Neural-network predictions for real and hypothetical materials (not first-principles results)

compound; symmetry; system; theory; remark; result
a-Hf-Si-Al-O (cation ratio Hf:Si:Al = 57:28:15); -; -; ML-r²SCAN+rVV10; a learned potential made the glass; material density 6.6 g/cm³
KHgCoCl5; C2/c; (31-2) surface, from the bulk band edges; ML-r²SCAN+U+rVV10; -; VBM depth below vacuum 7.1 eV
Fm-3m Ag (111) contact to Pna21 ZnSiN2 (100); -; -; ML-r²SCAN+rVV10 with HSE06 band edges; this method failed a lab check; Schottky barrier height for electrons 2.6 eV
TiAl(101) on TiSi2(001) (C49 structure); -; -; ML-r²SCAN+rVV10; this method failed a lab check; reversible work per unit area to separate the interface into two free surfaces 3.5 J m⁻²
CdHfSe3; Pbam; -; ML-r²SCAN+rVV10; -; predicted bandgap 1.1 eV
a-Si25.8Al6.3Mg5.5B4.7O26N31.7; -; -; ML-r²SCAN+rVV10; a learned potential made the glass; material density 2.8 g/cm³
Pd (111)/TiO2 (001) (brookite structure); -; -; ML-r²SCAN+rVV10 with HSE06 band edges; -; Schottky barrier height for electrons 1.1 eV
KNaZnO2; C2/c; neutral V(Na) center, Na-rich conditions; ML-r²SCAN; -; E_f 3.0 eV
a-Hf-P-Al-O (cation ratio Hf:P:Al = 54:38:8); -; -; ML-r²SCAN with HSE06's shift; "a learned potential made the glass; this method failed a lab check"; predicted Eg (Tauc) 6.1 eV
R-3m PdCoO2 (0001) contact to P42/mnm TiO2 (100); -; -; ML-r²SCAN+rVV10 with HSE06 band edges; this method failed a lab check; Schottky barrier height for electrons 0.8 eV
CrZrSe4; P2/m; -; ML-r²SCAN+rVV10; -; shear modulus μ 17 GPa
KHfAlCr2O10; I-4; -; ML-r²SCAN; -; static relative permittivity 10